1. CaGaInPd2 (Pc, monoclinic): ML-r2SCAN meta-GGA plasma frequency ωp 4.78 eV
2. CoScF5 (C2/c): ML-r2SCAN+U+rVV10 hole effective mass mh* 25.6 m_0
3. BaYScTe4 (P2/m), (111) surface: ML-RPBE RPBE adsorption energy of OH -0.07 eV
4. F3KMg (Pnma, orthorhombic): ML-r2SCAN meta-GGA electron effective mass m* 0.53 m_0
5. amorphous HfO2–Zr3Rh interface: ML-r2SCAN meta-GGA (remark: a learned potential made the glass; this method failed a lab check) effective metal work function 3.49 eV
6. In3PNO2F11 (C2/c): ML-HSE06 hybrid DFT predicted band gap Eg 4.61 eV
7. amorphous SiO2–crystalline TaCdC2 interface: ML-r2SCAN meta-GGA (remark: a learned potential made the glass) rigid work of separation 0.99 J/m^2
8. MgTe/ZnCdTe (Zn content 6.25%) interface (substrate: CdS0.1875Te0.8125(001)): ML-HSE06 + SOC (remark: this method failed a lab check) conduction band offset ΔEc (positive if lower in the first layer) -1.02 eV
9. TiS2(0001)/KBrO3(11-20): ML-r2SCAN+rVV10 with HSE06 band edges valence band offset ΔEv (positive if lower in the substrate) 1.17 eV
10. As2Sn (Pa-3, cubic), single As ↔ Sn site swap, charge: 0: ML-r2SCAN+rVV10 E_f (close antisite pair) 0.83 eV
11. ordered Na3InI0.75Br0.25Cl3 (Pmn21, orthorhombic): ML-r2SCAN+rVV10 (remark: without LO-TO splitting) highest optical phonon frequency at Γ 242 cm⁻¹
12. Mn2BS3I (Ama2), (311) surface: ML-r2SCAN+rVV10 surface energy per unit area 0.42 J/m^2
13. a-Al0.8Si0.15Lu0.05O1.575: ML-r2SCAN with HSE06's shift (remark: a learned potential made the glass; this method failed a lab check) predicted Tauc gap 5.84 eV
14. Nb3Mo on amorphous HfO2 with 2 O/nm² between them: ML-r2SCAN meta-GGA (remark: a learned potential made the glass; this method failed a lab check) effective metal work function 3.89 eV
15. Ag2KNiRh4Zn4 (P2/m, monoclinic): ML-r2SCAN meta-GGA compression modulus 71 GPa
16. CrO6RhTe (P42nm, tetragonal): ML-r2SCAN+U hole effective mass mh* 5.6 m_0